Estimates from a network trained on simulations for possibly hypothetical materials (not simulated directly):

Crystal	Method	Interfacial energy [J/m2]
Zr on In2AsP(001)	ML-r2SCAN	-2.0
Lu3Si5 on 6H-SiC(0001)	ML-r2SCAN	1.3